compound  space group  method  remark  estimated absorption onset relative to the band gap [eV]
Co3 F12 Fr2 Hg1  C2/m, #12  ML-r2SCAN+U shifted to the HSE06 gap  -  0.160
BiTiF7  P-4  ML-r2SCAN shifted to the HSE06 gap  -  0.101
Bi1 K8 O32 Sr8 V7  P1, #1  ML-r2SCAN shifted to the HSE06 gap  -  0.122
ordered Rb2KSb0.5As0.5  P-6m2, #187  ML-r2SCAN+rVV10 shifted to the HSE06 gap  -  0.259
Na5 O16 Tb1 W4  P1, #1  ML-r2SCAN shifted to the HSE06 gap  4f levels left out  0.094
Ba3 Hf4 O21 Ta4  P3c1, #158  ML-r2SCAN shifted to the HSE06 gap  -  0.263
ISbF6  P-1  ML-r2SCAN shifted to the HSE06 gap  -  0.244
Li1 Na1 Nb1 Nd1 O5  P4/nmm, #129  ML-r2SCAN shifted to the HSE06 gap  4f levels left out  0.829
F3 P1  Pna2_1, #33  ML-r2SCAN+rVV10 shifted to the HSE06 gap  -  0.113
Br2 Cu1 Re1  P3m1, #156  ML-r2SCAN shifted to the HSE06 gap with spin–orbit coupling  -  0.170
NaZnPSe4  I-4  ML-r2SCAN+rVV10 shifted to the HSE06 gap  -  0.279
As1 Sb1 Te3  Pnma, #62  ML-r2SCAN+rVV10 shifted to the HSE06 gap  -  0.185